melt-quenched amorphous Y-Mg-Si-B-O-N (cation ratio Y:Mg:Si:B = 32:28:27:13, N/(N+O) = 0.18) by ML-r²SCAN+rVV10 (remark: a learned potential made the glass) -> modulus of elasticity 107 GPa
monoclinic As5 Na11 Zr1 [Cm] by ML-DD-r²SCANH with spin-orbit coupling -> predicted bandgap energy 1.67 eV
monoclinic Eu6 Fr2 O12 Pu1 [Cm] by ML-r²SCAN+U -> CBM effective mass 18.1 m_0
rhombohedral Al3 H2 Na1 O6 [R3m] by ML-DFT-r2SCAN -> predicted bandgap energy 6.20 eV